Machine-learning estimates, not calculations

| Formula | Symmetry | Case | Theory | Result |
|---|---|---|---|---|
| sapphire (Al2O3) | - | Na-on-Al substitution and a single Na atom replacing Al on neighbouring sites | ML-HSE06 | complex binding energy for total charge +1 1.79 eV |
| wurtzite ZnO | P63mc | complex of silver on the zinc site and a copper atom at an interstitial site | ML-predicted HSE06 | binding energy, neutral complex from neutral partners 2.36 eV |
| rutile SnO2 | - | nearest-neighbor pair of a Sb_Sn substitution and sodium in place of one tin atom | ML-predicted HSE06 | fixed-charge binding energy (q = -2) 1.38 eV |
| wurtzite AlN | - | Ca substituting for Al and substitutional In on the Al site side by side | estimated HSE06 | energy gain upon Ca_Al(-1) + In_Al(0) → Ca_Al–In_Al(-1) -0.1 eV |
| bulk hexagonal BN | - | B on N's site next to Br on N's site | ML-predicted HSE06 | equilibrium binding energy at mid-gap 1.83 eV |
| 4H-SiC | - | P on the C site next to Zr at a Si site | estimated HSE06 | binding energy (positive if they attract) (P_C(+1) + Zr_Si(-1) → P_C–Zr_Si(0)) 0.86 eV |
| Si2N2O | Cmc21 | interstitial N next to interstitial vanadium (V, which isn't a vacancy) | ML-predicted HSE06 hybrid DFT | pair binding energy for N<sub>i</sub><sup>-1</sup> + vanadium<sub>i</sub><sup>+1</sup> ⇌ (N<sub>i</sub>–vanadium<sub>i</sub>)<sup>0</sup> (positive means attraction) 3.37 eV |
| monoclinic HfO2 | - | Y-on-Hf substitution in the first coordination shell of a single Li interstitial | ML-estimated HSE06 | binding energy (positive if they attract) (Y_Hf(0) + Li_i(+1) → Y_Hf–Li_i(+1)) 0.13 eV |
| cuprite Cu2O | - | Mo on Cu's site next to Si on Cu's site | ML-HSE06 | binding energy (positive if they attract) (Mo_Cu(+1) + Si_Cu(+1) → Mo_Cu–Si_Cu(+2)) -0.48 eV |
| silicon | - | single Cu interstitial paired with substitutional As on the Si site at nearest-neighbour distance | ML-HSE06 | binding energy (positive if they attract) (As_Si(+1) + Cu_i(0) → As_Si–Cu_i(+1)) 0.04 eV |
| zinc-blende ZnSe | F-43m | nearest-neighbour pair of the Cu_i defect and the Fe-on-Zn substitution | ML-predicted HSE06 | binding energy (Fermi level at the conduction band's bottom) 0.3 eV |
| alpha-quartz SiO2 | - | complex of a Ge atom occupying a Si site and a Cr_i interstitial | ML-estimated HSE06 | binding energy of the neutral pair 0.92 eV |